ML-r2SCAN meta-GGA predicts that Ge₆AsN₄ (space group Cmcm) has a cohesive energy of 4.04 eV/atom.

ML-r2SCAN shifted to the HSE06 gap predicts that LaTaO₃(TeO₃) (space group P-1) has a Abbe number of 32.7.